These calculated values have been blurred a little, so none is exact.

The E<sub>b</sub> (positive means attraction) for F<sub>O</sub><sup>+</sup> + N<sub>O</sub><sup>4+</sup> → (F<sub>O</sub>-N<sub>O</sub>)<sup>5+</sup> for F on O's site next to N on O's site in rutile SnO2 (P42/mnm) (remark: F_O–N_O(+5) may not be converged; the host may rearrange around F_O–N_O(+5); N_O(+4) may not be converged; the host may rearrange around N_O(+4)), according to approximate HSE06, is about -0.69 eV.
The E<sub>b</sub> (positive means attraction) for Be<sub>B</sub><sup>-</sup> + V<sub>B</sub><sup>0</sup> → (Be<sub>B</sub>-V<sub>B</sub>)<sup>-</sup> that approximate PBE0 assigns to Be<sub>B</sub>–V<sub>B</sub> in BN (boron nitride) (F-43m, #216) (remark: Be_B–v_B can rearrange into a lower defect) is about -0.04 eV.
Evaluating the E<sub>b</sub> (positive means attraction) for Si<sub>Hf</sub><sup>0</sup> + Cu<sub>i</sub><sup>2+</sup> → (Si<sub>Hf</sub>-Cu<sub>i</sub>)<sup>2+</sup> for Si on Hf's site next to interstitial Cu in monoclinic HfO2 (P21/c) with approximate r2SCAN gives about 0.76 eV.
Question: For Be<sub>Ga</sub>–Be<sub>Ga</sub> in monoclinic gallium oxide, what is the E<sub>b</sub> (positive means attraction) for Be<sub>Ga</sub><sup>-</sup> + Be<sub>Ga</sub><sup>0</sup> → (Be<sub>Ga</sub>-Be<sub>Ga</sub>)<sup>-</sup> in approximate PBE0? Answer: 0.41 eV.
Estimated E<sub>b</sub> (positive means attraction) for Ta<sub>Zr</sub><sup>+</sup> + V<sub>Zr</sub><sup>4-</sup> → (Ta<sub>Zr</sub>-V<sub>Zr</sub>)<sup>3-</sup> for Ta<sub>Zr</sub>–V<sub>Zr</sub> in monoclinic zirconia (P2<sub>1</sub>/c, #14) (remark: v_Zr can rearrange into a lower defect) (approximate HSE06): 0.82 eV.
Turning to O<sub>i</sub>–O<sub>i</sub> in HfO<sub>2</sub> (hafnium oxide) (Pca2<sub>1</sub>, #29), the approximate PBE0 E<sub>b</sub> (positive means attraction) for O<sub>i</sub><sup>2-</sup> + O<sub>i</sub><sup>0</sup> → (O<sub>i</sub>-O<sub>i</sub>)<sup>2-</sup> amounts to 0.4 eV.
Approximate HSE06 puts the E<sub>b</sub> (positive means attraction) for E<sub>F</sub> at the CBM for Ga<sub>Si</sub>–Ni<sub>i</sub> in Si (silicon) at about 0.0 eV.
